Neural-network predictions for possibly hypothetical materials.

compound, space group, case, method, remark, result
Sb(011̄2)/monolayer MoSSe (S side down) junction, -, -, ML-r2SCAN+rVV10, -, rigid work of separation 0.37 J m-2
AgTe₂S₄, C2/m, -, ML-r2SCAN+rVV10, -, G 11.6 GPa
a-Zn₀.₈Hf₀.₂O₀.₈₇N₀.₂₂ deposited on GaN, -, -, ML-r2SCAN with hybrid band edges, a learned potential made the glass; this method failed a lab check, electron barrier height -0.20 eV
MgAl₂₆As₂₆Te, F4̄3m, -, ML-r2SCAN and r2SCAN+rVV10, -, static k value 10.2
LaO, Fm3̄m, "paired O-on-La and La-on-O antisites, charge: 0", ML-DFT-r2SCAN, -, swap energy ΔE_swap for two nearby atoms 8.53 eV
CuCdMgS₃, Cm, "neutral V(Cu), Cu-rich limit", ML-DFT-r2SCAN, -, formation energy 1.97 eV
TaN on amorphous ZrO2 with 7 O/nm² between them, -, -, ML-DFT-r2SCAN, a learned potential made the glass, unrelaxed work of adhesion 4.38 J m-2
ordered SrSe₀.₈S₀.₂, P6̄2m, F(Se), ML-DFT-HSE06, further charges may be stable, trap level Et − Ev (+/0) 3.03 eV
amorphous Y38Mg31Hf27Zn4 oxynitride with 34% N, -, -, ML-r2SCAN with HSE06's shift, a learned potential made the glass; this method failed a lab check, estimated Tauc gap 3.54 eV
BaBrCl, C2/m, -, ML-r2SCAN+rVV10, -, hole effective mass mp* 2.15 mₑ
Zn0.0625Cd0.9375Te/Cd0.5625Mg0.4375Te on CdS0.1875Te0.8125(001), -, -, ML-HSE06 with spin–orbit coupling, this method failed a lab check, band offset CBM(second layer) − CBM(first layer) 0.39 eV
Sc₂BiO(001) surface, Cmcm, -, ML-DFT-r2SCAN, -, vacuum work function 3.46 eV